Machine-learning estimates for real and hypothetical materials

With ML-DFT-r2SCAN, we obtain for Y3AsP2 [I4_1/a] an elastic stiffness constant C33 of 172 GPa.